Machine-learning estimates for real and hypothetical materials.

ML-r²SCAN+rVV10 predicts that Pd3Te2S8 (P-3m1) (at 300 K) has a phonon thermal conductivity of the isotopically pure crystal of 2.07 W/m-K. ML-DFT-r2SCAN gives Cs$_{11}$Sb$_3$O$_{13}$ (P$\bar{1}$) (T = 300 K) a phonon thermal conductivity of the isotopically pure crystal of 0.40 W/m-K. ML-DFT-r2SCAN gives MnGe$_2$Se$_4$ (Cc) (T = 300 K) a phonon thermal conductivity of the isotopically pure crystal of 1.13 W/m-K. ML-DFT-r2SCAN gives Sr$_4$Tl$_2$Zn$_2$Ge$_4$CO$_{17}$ (P$\bar{4}$2$_1$m) (T = 300 K) a phonon thermal conductivity of the isotopically pure crystal of 0.67 W/m-K. ML-r²SCAN+rVV10 predicts that BaCaTi$_2$Mo$_2$S$_6$ (P$\bar{4}$) (T = 300 K) has a phonon thermal conductivity of the isotopically pure crystal of 2.42 W/m-K. ML-r²SCAN+rVV10 gives KCuRh$_2$Se$_4$ (R3m) (T = 300 K) a phonon thermal conductivity of the isotopically pure crystal of 3.4 W/m-K. ML-DFT-r2SCAN predicts that Bi$_4$V$_2$O$_{11}$ (R3m) has a Tr(κ$_L$)/3 of the isotopically pure material at 300 K (BTE, r2SCAN functional) of 0.92 W/m-K. ML-DFT-r2SCAN gives Ac3Np2H5S5O5 (R3) (at 300 K) a phonon thermal conductivity of the isotopically pure crystal of 2.36 W/m-K.